Machine-learning estimates, not calculations

ML-predicted DFT-HSE06 gives As on Al's site next to C on O's site in α-Al2O3 (R-3c) an E_bind (positive = bound) for As_Al (q = +2) + C_O (q = +6) -> (As_Al-C_O) (q = +8) of -3.34 eV. estimated DFT-HSE06 predicts that C on N's site next to interstitial vanadium (V, which isn't a vacancy) in beta-Si3N4 (P63/m) has an E_bind (positive = bound) for C_N (q = 0) + vanadium_i (q = +2) -> (C_N-vanadium_i) (q = +2) of 0.89 eV.